a-Al$_2$O$_3$ with a crystalline Hf$_3$ZrC$_4$ overlayer, interfacial oxygen 4.5 nm⁻² | ML-r²SCAN (remark: a learned potential made the glass) | unrelaxed W$_{sep}$ 2.74 J m⁻²
a-Al$_2$O$_3$ with a Nb$_3$Ag overlayer | ML-r²SCAN (remark: a learned potential made the glass) | unrelaxed W$_{sep}$ 1.34 J m⁻²